Surrogate-model predictions

{"compound": "bulk hexagonal BN", "system": "Lu atom at an interstitial site, q = +3", "method": "surrogate r2SCAN", "migration energy [eV]": 0.97}
{"compound": "Si", "space_group": "Fd-3m", "system": "Br on interstitial sites in charge state -1, diamond-cubic", "method": "ML-HSE06", "long-range migration barrier [eV]": 1.23}
{"compound": "C", "system": "As atom at an interstitial site in the -1 charge state, diamond-cubic", "method": "estimated HSE06", "rate-limiting migration barrier [eV]": 5}
{"compound": "monoclinic HfO2", "space_group": "#14", "system": "interstitial vanadium diffusion, +2 charge state", "method": "ML-r2SCAN meta-GGA", "migration barrier [eV]": 2.95}
{"compound": "ZrO2", "space_group": "P42/nmc", "system": "interstitial Ti diffusion, tetragonal, charge +4", "method": "ML-predicted HSE06", "migration enthalpy [eV]": 2.43}
{"compound": "SnO2", "space_group": "P42/mnm", "system": "K atom at an interstitial site in charge state +1, rutile", "method": "estimated HSE06", "energy barrier for diffusion (excluding formation) [eV]": 0.28}
{"compound": "4H-silicon carbide", "system": "interstitial vanadium diffusion, charge state -1", "method": "estimated r²SCAN", "migration barrier [eV]": 2.78}
{"compound": "Y2O3", "system": "mobile interstitial Cu carrying total charge 0, bixbyite", "method": "ML-predicted r2SCAN", "rate-limiting migration barrier [eV]": 0.75}